Approximate values from a learned model for materials that may not exist

[ML-r²SCAN+rVV10] amorphous Al79Co21 oxide (remark: a learned potential made the glass): energy of formation = -2.96 eV/atom